ML-r²SCAN+rVV10 predicts that amorphous Hf54Al27Cr19 oxide (remark: a learned potential made the glass) has a ρ of 7.14 g cm⁻³.

ML-r²SCAN+rVV10 gives LaSc5Sb6 in C2/m a predicted bandgap energy of 0.00 eV.

ML-r²SCAN with HSE06 band edges predicts that Au3Cu on ZnO(000-1) (remark: this method failed a lab check) has an Ec − EF at the interface of 0.94 eV.

ML-DFT-HSE06 predicts that amorphous Se70Mg30 oxynitride with 34% N (remark: a learned potential made the glass) has a predicted band gap Eg including band-tail states of 3.42 eV.

ML-DFT-r2SCAN predicts that orthorhombic LuPdGe (lutetium palladium germanide) in No. 62 has an intrinsic resistivity at 300 K of 38.2 μΩ cm.

ML-DFT-r2SCAN gives the (100) surface of Zr3Bi in Pm-3m a surface formation energy of 1.31 J m⁻².

ML-DFT-r2SCAN gives orthorhombic Tb-Pt-Cd compound Tb3Pt4Cd4 in No. 71 (remark: 4f levels left out) a predicted bandgap energy of 0.00 eV.

ML-DFT-HSE06 gives Rb6La2YSbAs2S12 in Pnma an ε_inf of 4.64.

ML-r²SCAN+rVV10 predicts that melt-quenched amorphous Si25Al8.7Ca4.2O51.5N10.6 (remark: a learned potential made the glass) has a Young's modulus of elasticity of 100 GPa.

ML-r²SCANh gives cubic Ba2ZrGeO6 in No. 225 an ε_inf of 4.28.

ML-r²SCAN+rVV10 gives triclinic C9H10N4O3 in No. 2 a compression modulus of 14.8 GPa.

ML-DFT-r2SCAN gives a (1 1 0)-oriented surface of orthorhombic Gd5Y3O12 (gadolinium yttrium oxide) in No. 24 (from the bulk band edges) an E_vac − E_VBM of 4.96 eV.